Learned estimates of DFT results for real and hypothetical materials (not calculations)

[ML-DFT-HSE06] orthorhombic Zr7GeO16 (space group Immm), vacant zirconium site (remark: further charges may be stable): (0/-) level relative to the valence band maximum = 1.42 eV
[ML-r²SCAN with HSE06 band edges] rhombohedral Rb3Tl3HgF8 (space group R-3m), oxygen-on-fluorine substitution (remark: further charges may be stable): (0/-) level relative to the valence band maximum = 1.98 eV
[ML-DD-RSH-CAM] cubic AlP (space group F-43m), magnesium-on-aluminum substitution (remark: further charges may be stable): (0/-) level relative to the valence band maximum = 0.32 eV
[ML-DD-RSH-CAM] orthorhombic Ag2ZnCS4 (space group Pmn2_1), vacant silver site (remark: further charges may be stable): (0/-) level relative to the valence band maximum = 0.19 eV
[ML-DFT-HSE06] hexagonal La3CuSnSe7 (space group P6_3), zirconium-on-lanthanum substitution (remark: further charges may be stable): (0/-) level relative to the valence band maximum = 1.89 eV
[ML-r²SCAN with HSE06 band edges] monoclinic Nd5GaGe2O13 (space group P2_1/m), strontium-on-gallium substitution (remark: further charges may be stable; 4f levels left out): (0/-) level relative to the valence band maximum = 1.31 eV
[ML-r²SCAN with HSE06 band edges] orthorhombic LiAuSe (space group Fddd), bismuth-on-selenium substitution (remark: further charges may be stable): (0/-) level relative to the valence band maximum = 1.00 eV
[ML-DFT-HSE06] SrHfV2MoO11 (space group Cc), Sr vacancy (remark: further charges may be stable): (0/-) level relative to the valence band maximum = 1.09 eV
[ML-r²SCAN with HSE06 band edges] monoclinic SrMgP3O2N5 (space group P2_1/c), nickel-on-strontium substitution (remark: further charges may be stable): (0/-) level relative to the valence band maximum = 3.23 eV
[ML-DFT-HSE06] TmAgTe2 (space group P3m1), F on Te's site (remark: further charges may be stable; 4f levels left out): (0/-) level relative to the valence band maximum = 1.18 eV
[ML-r²SCAN+rVV10 with HSE06 band edges] tetragonal BiOCl (space group P4/nmm), carbon-on-bismuth substitution (remark: further charges may be stable): (0/-) level relative to the valence band maximum = 2.18 eV
[ML-r²SCAN with HSE06 band edges] orthorhombic Mg2InPN4 (space group Pmn2_1), zinc-on-magnesium substitution (remark: further charges may be stable): (0/-) level relative to the valence band maximum = 3.76 eV